ML estimates for real and hypothetical materials (not simulated directly)

CaZn2Se3 in Cc, No. 9
functional: ML-HSE06
formation enthalpy: -1.17 eV/atom

Re (10-10) (P6_3/mmc)/BiTi8O7 (010) (Cmmm)
functional: ML-r²SCAN+rVV10
remark: this method failed a lab check
ideal work of separation (W_sep): 3.31 J/m2

Zr3O3N2 in Cmc2_1, No. 36
functional: ML-r2SCAN
static relative permittivity: 18.7

melt-quenched amorphous Ti0.73Ge0.2Ta0.07O2.035
functional: ML-r²SCAN with HSE06's shift
remark: a learned potential made the glass; this method failed a lab check
estimated optical band gap (Tauc): 4.15 eV